Output of a DFT surrogate for materials that may not exist:

We ran ML-r²SCAN+U+rVV10 on AlTiSe3 (No. 11) and found that its shear modulus is 22 GPa.

We ran ML-r2SCAN meta-GGA on Au2PAsTe2 (P21/c) and found that its shear modulus is 13 GPa.

We ran ML-r²SCAN+rVV10 on Zn2GaAl9 (No. 123) and found that its shear modulus is 37 GPa.

When Zr2MoO7 (No. 12) is calculated with ML-r²SCAN+rVV10, the shear modulus is 38 GPa.

When La3Ge3I2 (No. 12) is calculated with ML-r²SCAN+rVV10, the shear modulus is 26 GPa.

We ran ML-r2SCAN meta-GGA on Sr3Al2As4 (No. 15) and found that its shear modulus is 29 GPa.

We ran ML-r²SCAN+U on Cs2MnP2O7 (Pnma) and found that its shear modulus is 16 GPa.

We ran ML-r²SCAN+U on KCa2Ti2OsO9 (No. 99) and found that its shear modulus is 103 GPa.

We ran ML-r2SCAN meta-GGA on Na4Hf10Zn2N13 (No. 143) and found that its shear modulus is 84 GPa.

When La4ScIn3 (I4/mmm) is calculated with ML-r2SCAN meta-GGA, the shear modulus is 21 GPa.

We ran ML-r2SCAN meta-GGA on NaZr2Ni3N9 (No. 166) and found that its shear modulus is 33 GPa.

We ran ML-r2SCAN meta-GGA on Ru5CuMg6 (P-6m2) and found that its shear modulus is 55 GPa.

When PtPdSb (No. 216) is calculated with ML-r2SCAN meta-GGA, the shear modulus is 18 GPa.

We ran ML-r2SCAN meta-GGA on La6NiSn2 (Fm-3m) and found that its shear modulus is 21 GPa.

We ran ML-r²SCAN+D4 on Be2Zn9Cd6Cu3S20 (No. 186) and found that its shear modulus is 25 GPa.

When Sr2DyOsO6 (No. 62) is calculated with ML-r2SCAN meta-GGA, the shear modulus is 73 GPa.

When Zr24AsO47 (P1) is calculated with ML-r2SCAN meta-GGA, the shear modulus is 82 GPa.

When PtVO4 (Cmmm) is calculated with ML-r²SCAN+U, the shear modulus is 107 GPa.

When K2Sb2AsTe3 (R-3m) is calculated with ML-r2SCAN meta-GGA, the shear modulus is 17 GPa.

We ran ML-r2SCAN meta-GGA on Y3Zr3NbV3Ge2 (No. 11) and found that its shear modulus is 41 GPa.

When NaPTeO6 (No. 102) is calculated with ML-r2SCAN meta-GGA, the shear modulus is 102 GPa.

We ran ML-r2SCAN meta-GGA on Ba3MoN3 (P-31m) and found that its shear modulus is 20 GPa.

When LaMo5O8 (P21/c) is calculated with ML-DFT (PBEsol), the shear modulus is 88 GPa.

When Ca2ZnIn5 (No. 139) is calculated with ML-r2SCAN meta-GGA, the shear modulus is 25 GPa.

When Ca3Ag2Zn (P4/mmm) is calculated with ML-r2SCAN meta-GGA, the shear modulus is 19 GPa.

We ran ML-r2SCAN meta-GGA on Sr3WO6 (C2/m) and found that its shear modulus is 41 GPa.

We ran ML-HSE06 hybrid DFT on Zr6Sn7Pb7Se20O20 (No. 2) and found that its shear modulus is 26 GPa.

When KNdSnS4 (No. 4) is calculated with ML-r²SCAN+rVV10, the shear modulus is 15 GPa.

When Na2MnSe2 (No. 72) is calculated with ML-r²SCAN+rVV10, the shear modulus is 14 GPa.

We ran ML-r2SCAN meta-GGA on Ca18Sn8Mo3O50 (No. 160) and found that its shear modulus is 52 GPa.

When Ba4Al2Si2Ag4Pd3 (No. 14) is calculated with ML-r2SCAN meta-GGA, the shear modulus is 18 GPa.

We ran ML-r²SCAN+rVV10 on Ba2FeThS5 (No. 62) and found that its shear modulus is 27 GPa.